Surrogate-model predictions for possibly hypothetical materials (not first-principles results)

ML-r2SCAN with HSE06 band edges run on Si(111)–MnCoSi interface, with interfacial Te (remark: this method failed a lab check) finished: n-type Schottky barrier = 0.22 eV
ML-r2SCAN+rVV10 run on amorphous S54Sn21Te25 (remark: a learned potential made the glass) finished: ΔE_form = -0.15 eV per atom
ML-HSE run on KNaGdNbS5 (100) surface (P4/nmm), from the bulk band edges finished: E_vac − E_VBM = 5.34 eV
ML-r2SCAN+rVV10 run on SrSi2 (C2/c), temperature: 300 K finished: lattice contribution to thermal conductivity in the isotopically pure limit = 3.12 W m-1 K-1